1. amorphous Ga30Sb70: an ML model of a learned potential mass density (ρ) 5.51 g/cm³